At the ML-r²SCAN+rVV10 level, Re(0001)/single-layer PdS2 shows an unrelaxed work of adhesion of 3.47 J/m^2. According to ML-r²SCAN+rVV10, TiN(100)/single-layer α-In2Se3 (tetrahedral In down) has an unrelaxed work of adhesion of 0.57 J/m^2. According to ML-r²SCAN+rVV10, monolayer PtS2 on Co(0001) has an unrelaxed work of adhesion of 1.61 J/m^2. At the ML-r²SCAN+rVV10 level, Mg(10-10)/single-layer MoSSe (S side down) shows an unrelaxed work of adhesion of 0.71 J/m^2. At the ML-r²SCAN+rVV10 level, TiS2/single-layer MoS2 shows an unrelaxed work of adhesion of 0.28 J/m^2. At the ML-r²SCAN+rVV10 level, Al(111)/single-layer PtSe2 shows an unrelaxed work of adhesion of 0.68 J/m^2. At the ML-r²SCAN+rVV10 level, Hf(0001)/single-layer BiOI shows an unrelaxed work of adhesion of 1.00 J/m^2. At the ML-r²SCAN+rVV10 level, HfSiS/single-layer GaS shows an unrelaxed work of adhesion of 0.25 J/m^2. According to ML-r²SCAN+rVV10, monolayer HfS2 on Sb(01-12) has an unrelaxed work of adhesion of 0.34 J/m^2. According to ML-r²SCAN+rVV10, monolayer ZrS3 on Mg(0001) has an unrelaxed work of adhesion of 2.63 J/m^2. According to ML-r²SCAN+rVV10, PdTe2/single-layer WSi2N4 has an unrelaxed work of adhesion of 0.27 J/m^2. At the ML-r²SCAN+rVV10 level, monolayer MoTe2 on 1T-TaS2 shows an unrelaxed work of adhesion of 0.34 J/m^2. According to ML-r²SCAN+rVV10, Mg(0001)/single-layer PdS2 has an unrelaxed work of adhesion of 2.98 J/m^2. According to ML-r²SCAN+rVV10, VSe2/single-layer ZrSe2 has an unrelaxed work of adhesion of 0.27 J/m^2. At the ML-r²SCAN+rVV10 level, Sb(0001)/single-layer α-In2Se3 (tetrahedral In down) shows an unrelaxed work of adhesion of 0.22 J/m^2. According to ML-r²SCAN+rVV10, HfSiS/single-layer PtTe2 has an unrelaxed work of adhesion of 0.32 J/m^2. According to ML-r²SCAN+rVV10, Nb(110)/single-layer PtTe2 has an unrelaxed work of adhesion of 2.02 J/m^2. According to ML-r²SCAN+rVV10, Cd(10-10)/single-layer GeS has an unrelaxed work of adhesion of 0.50 J/m^2. At the ML-r²SCAN+rVV10 level, Pd(110)/single-layer PdSe2 shows an unrelaxed work of adhesion of 1.90 J/m^2. At the ML-r²SCAN+rVV10 level, Ta(111)/single-layer h-BN shows an unrelaxed work of adhesion of 0.54 J/m^2. At the ML-r²SCAN+rVV10 level, Sb(01-12)/single-layer ZrSe2 shows an unrelaxed work of adhesion of 0.36 J/m^2. According to ML-r²SCAN+rVV10, NbC(100)/single-layer MoSi2N4 has an unrelaxed work of adhesion of 0.46 J/m^2. According to ML-r²SCAN+rVV10, Cu(110)/single-layer PtS2 has an unrelaxed work of adhesion of 1.43 J/m^2. According to ML-r²SCAN+rVV10, In(001)/single-layer Bi2Te3 has an unrelaxed work of adhesion of 0.42 J/m^2.